Estimates from a network trained on simulations for known or invented materials

[ML-r²SCAN+rVV10 on a learned potential's paths] ZrCoNi2P (space group Pmmn), P migration by the vacancy mechanism, path: the easiest: migration barrier = 2.1 eV
[ML-HSE06 on a learned potential's paths] Ba3SeO6 (space group R-3), selenium vacancy hopping, ion charge: 2, path: the easiest: migration barrier = 2.1 eV